Learned estimates of DFT results (not calculations):

We ran ML-r²SCAN+rVV10 on Si8Sn3GeSe24 (space group No. 148) and found that its first-moment Debye temperature is 360 K. When barium sulfate (space group No. 88) is calculated with ML-DFT-r2SCAN, the phonon free energy Fph(1000 K) is -219 meV/atom. When Ga2Se2Te (space group Imm2) is calculated with ML-r²SCAN+rVV10, the density-of-states mass of conduction electrons is 0.21 m_e. When a zinc-blende boron nitride (110)/cubic SrN2O6(100) junction is calculated with ML-r²SCAN+rVV10, the shortest interatomic distance across the interface is 1.6 Å. When Bi9Si6O26 (space group P1) is calculated with ML-DFT-r2SCAN, the Fröhlich coupling constant α for electrons is 6. When the platinum(001)–Si-ended caesium chloride-type ruthenium monosilicide (111) interface is calculated with ML-r²SCAN+rVV10 (remark: this method failed a lab check), the metal–substrate work of adhesion Wa (not exceeding 2σ_metal) is 4.1 J m-2. When Nb4Ru5Ge (space group P4/mmm) is calculated with ML-DFT-r2SCAN, the interband contribution to ε2 at 3 eV is 28. When CsBeTaTe4 (space group I-4) is calculated with ML-DD-r²SCANH, the DD-r²SCANH Eg(min. direct) − Eg(fundamental) is 0.09 eV.